Estimates for ideal, clean interfaces

With surrogate r²SCAN+rVV10, we obtain for the MnPt (001)/YSe (100) interface a W_sep of 2.5 J m-2.

With surrogate r²SCAN+rVV10, we obtain for the TaB2 (10-12)/Y2BiO2 (001) interface a W_sep of 2.7 J m-2.